Approximate values: calculated results with some random noise added.

Our approximate hybrid DFT (HSE06) estimate of the metastable transition level ε(+3/+2) measured from the VBM for the point defect V_As in zinc-blende GaAs (F-43m, #216) (remark: v_As can rearrange into a lower defect) is about 0.1 eV.
Property: valence-band edge of MoSi₂N₄ above that of ZrNBr; system: the 2D heterostructure ZrNBr/MoSi₂N₄ (remark: this method failed a lab check: barrier for holes); approximate r²SCAN+rVV10 with HSE06 band edges value: 1.0 eV.
With the approximate r²SCAN (VASP, relaxed) functional, the impurity segregation energy from the bulk for substitutional B on Si site 2 of plane 3, with 4 Si nearest neighbors, in sample 10 of an amorphous Ti₀.₅₀Si₀.₅₀ contact to Si works out to about -0.25 eV.
Modelling the 2D heterostructure Sb₂Te₂Se/PtSTe with approximate r²SCAN+rVV10 with HSE06 band edges, one finds that the conduction-band edge of Sb₂Te₂Se above that of PtSTe is about -0.36 eV.
Note on the point defect Cuᵢ in α-quartz SiO₂ (P3₂21, #154): metastable transition level ε(+1/0) measured down from the CBM with approximate hybrid DFT (HSE06) is about 0.95 eV.
What does approximate DFT (r2SCAN) give for the free energy of solute segregation to grain boundaries of Ga in Ru at 800 K? about -0.6 eV.
Evaluating the work of separation without relaxation for a TiTe₂ contact to BiOI monolayer with approximate r²SCAN+rVV10 gives about 0.5 J m⁻².
This section concerns Cu on a Ga₂AsP(110) substrate (remark: this method failed a lab check: a barrier's change between two contacts on one III–V crystal; this method failed a lab check: a barrier's change between two nitrides or other such compounds on Si or Ge), whose n-type SBH in approximate r²SCAN with HSE06 band edges is about 1.3 eV.
If approximate r²SCAN+rVV10 with HSE06 band edges is used for WN(10-12)/SrTiO₃(100) (remark: this method failed a lab check: a barrier's change between two metals on one substrate), the resulting n-type SBH is about -0.2 eV.
For the carbon impurity in a cavity of the amorphous Ti₀.₅₀Si₀.₅₀ overlayer at its contact with the silicon substrate (site 3, neighbouring 1 Ti and 3 Si, sample 1), the approximate r²SCAN (VASP, relaxed) impurity segregation energy from the bulk is about -0.05 eV.
The approximate r²SCAN (VASP, relaxed) functional places the change in n-type Schottky barrier height for Sn substituting for Si in atomic layer 1 of the interface between amorphous Ti₀.₅₀Si₀.₅₀ and Si (site 3, coordinated by 4 Ti and 2 Si, sample 7) at 0.0 eV.
The work of separation (WoS) for ZnAs(010)/Gd₃BiO₃(100), according to approximate r²SCAN+rVV10, is 0.37 J m⁻².
As for C on Si's site next to vanadium (V, which isn't a vacancy) on Si's site in 4H-SiC (P63mc), the binding energy Eb for neutral defects (positive means attraction) with approximate hybrid DFT (HSE06) comes out at about -0.01 eV.
At the approximate r²SCAN+rVV10 with HSE06 band edges level, the p-type SBH for MnPt(110)/Nd₂O₂Te(102) (remark: this method failed a lab check: a barrier's change between two metals on one substrate; 4f levels left out) is about 1.0 eV.
Modelling migration of the calcium interstitial in zinc-blende GaP (+2 charge state) with approximate hybrid DFT (HSE06), one finds that the three-dimensional migration energy is 1.41 eV.
Method: approximate r²SCAN+rVV10; property: work of separation without relaxation; structure: monolayer ZrSe2 on IrTe2; value: 0.06 J m⁻².
